At the ML-r2SCAN+rVV10 level, Np2BTe (Cmcm) shows a plasma energy ħω_p of 1.76 eV. According to ML-r2SCAN on a learned potential's paths, Fe migration by the vacancy mechanism in Fe5Ga3 (Cmmm) (path: the easiest) has an activation energy for migration of 0.97 eV. At the ML-r2SCAN+rVV10 with HSE06 band edges level, the BST50(110) [perovskite (100)]/tetragonal hafnium oxide (001) interface shows a valence band offset Ev(BaSrTi2O6) − Ev(HfO2) of 1.35 eV. At the ML-r2SCAN level, BaRu4O8 (I4/m) shows a predicted energy gap of 0.00 eV. At the ML-r2SCAN level, CdRe2Ti3 (P4/mmm) (remark: without LO-TO splitting) shows a highest Γ-point phonon frequency of 329 cm-1. According to ML-r2SCAN, RuZnBa2O6 (Fm-3m) has a formation energy of -2.07 eV per atom. At the ML-r2SCAN+rVV10 level, non-crystalline SnO2-SiO2-Ga2O3-ZnO (16.9 mol% SiO2, 10.6 mol% ZnO and 5.8 mol% Ga2O3, balance SnO2) (remark: a learned potential made the glass) shows a modulus of elasticity of 112 GPa. At the ML-r2SCAN+rVV10 level, non-crystalline Nb0.53Lu0.47O0.81N0.81 (remark: a learned potential made the glass) shows a modulus of elasticity of 126 GPa. According to ML-r2SCAN, CoNbN (P-62m) has a predicted energy gap of 0.00 eV. According to ML-r2SCAN, Y3AgIn3Ge2 (P-62m) has a predicted energy gap of 0.00 eV. According to ML-r2SCAN+rVV10 with HSE06 band edges, antimony telluride monolayer contacted by Cu3Au(111) (remark: this method failed a lab check) has a barrier height ΦBn of -0.26 eV. According to ML-r2SCAN, Cs2HfI6O18 (R-3) has a bulk modulus B0 of 25.3 GPa.